Predictions of a model fitted to DFT:

With ML-HSE06, we obtain for gallium(III) sulfide (Ga₂S₃) [Imm2] an optical permittivity ε_opt of 5.25.
With ML-BEEF-vdW, we obtain for BaScGa₆Pd₂ [P6₃/mmc] a predicted electronic band gap of 0.00 eV.
With ML-r2SCAN, we obtain for NiSb on Ge(001) an energy per unit interface area of 0.80 J m-2.
Calculations on a-(SiO₂)₀.₆₉₃(B₂O₃)₀.₂₀₃(P₂O₅)₀.₁₀₅ with ML-r2SCAN with HSE06's shift (remark: a learned potential made the glass; this method failed a lab check) yield a predicted Tauc gap energy ET of 7.94 eV.